In place of calculations or measurements, all entries below give a machine-learned model's estimate of what the named method would yield. Some random noise has been added.

Note that the ML-predicted r2SCAN relaxed work of adhesion for a film of Ag(111) on Ti-ended Ti₅Si₃(0001) with O at 10.5 atoms per nm² at the interface (remark: not checked against measurements) is about 0.5 J m-2.
Checked the ML-predicted HSE06 total binding energy (neutral cluster relative to all its separate neutral parts, positive if bound) for a vacancy with one S and three Se on neighbouring lattice sites in diamond cubic Si (Fd-3m) and got about 10.6 eV.
Based on ML-predicted HSE06, the pair binding energy for neutral pair from neutral constituents (isolated defects minus complex) for a complex of a substitutional Be impurity at the Ga site and a substitutional Ca impurity at the Ga site in zinc-blende GaSb is estimated at 0.8 eV.
Note that the ML-predicted HSE06 pairing energy for neutral pair from neutral constituents (energy cost of separating the pair) for interstitial Co next to interstitial Ta in zinc-blende SiGe (F-43m, an ordered alloy) is 1.44 eV.
The ML-predicted HSE06 result for the binding energy of the complex (neutral pair from neutral constituents, isolated defects minus complex) of the N-Cr pair (N_O–Crᵢ) in bromellite (BeO) is 7.5 eV.
Our ML-predicted HSE06 estimate of the pairing energy (energy released on pairing) for neutral defects for O on Si's site next to interstitial Cr in zinc-blende SiGe (F-43m, an ordered alloy) is about 2.4 eV.
Modelling Ni on the Al site adjacent to Bi on the O site (NiAl–BiO) in rhombohedral perovskite lanthanum aluminate with ML-predicted HSE06, one finds that the binding energy of the complex (neutral pair from neutral constituents, positive if bound) is about 2.46 eV.
The ML-predicted HSE06 binding energy (positive if they attract) (between neutral defects) for gallium-site aluminum adjacent to a vanadium interstitial defect in zinc-blende GaSb (No. 216) is -0.1 eV.
This section concerns a single vacancy next to vanadium on a lattice site in Ge, whose binding energy (positive if they attract) (between neutral defects) in ML-predicted HSE06 is 1.9 eV.
The ML-predicted HSE06 value of the pair binding energy (positive if bound) for neutral pair from neutral constituents for Hf on Si's site next to Sn on Si's site in 4H-SiC (P63mc) is 0.47 eV.
Evaluating the interfacial work of separation (both surfaces relaxed, impurity retained by the one that binds it more strongly) for MoB₂(101̄4) covered first with 8.6e14 Zr atoms per square centimetre and then with Cu(111) (remark: this method has passed no lab check, and failed one on pairs that react) with ML-predicted r²SCAN+rVV10 gives 3.4 J m-2.
With the ML-predicted HSE06 functional, the binding energy (positive if they attract) (between neutral defects) for the O-Na pair (Oᵢ–Naᵢ) in α-Ge works out to 0.9 eV.
The Eb for neutral defects (positive = bound) obtained with ML-predicted HSE06 for the Vac_{O}–Pd_{Sr} pair in tetragonal SrTiO3 is 2.01 eV.
At the ML-predicted HSE06 level, the complex binding energy for neutral defects (energy cost of separating the pair) for a pair made of an aluminum self-interstitial and an antimony-on-nitrogen substitution in AlN is 0.7 eV.
Turning to a Sn$_{\mathrm{Y}}$-Se$_{\mathrm{O}}$ pair in cubic yttria, the ML-predicted HSE06 association energy (neutral pair from neutral constituents, positive means attraction) amounts to 0.3 eV.
As for the Rh(111)/α-silicon nitride-type Si₃N₄(0001) interface with 0.44 ML of Cl (remark: this method failed its lab check), the relaxed separation work (lower of the values for leaving the impurity on the film or on the substrate) with ML-predicted r²SCAN+rVV10 comes out at 0.1 J m-2.
With exchange and correlation described by ML-predicted r²SCAN+rVV10, the interfacial work of separation (both surfaces relaxed, impurity retained by the one that binds it more strongly) for TiN(001) on Ti-ended Ti₃AlC₂(0001) with a sheet density of 1.1e15 S atoms per cm² trapped beneath the film (remark: this method has passed no lab check, and failed one on pairs that react) is about 1.3 J m-2.
Q: What is the ML-predicted HSE06 binding energy (positive = bound) for neutral defects for the barium-carbon pair (Ba_Ge–C_i) in diamond-cubic Ge? A: about 1.33 eV.
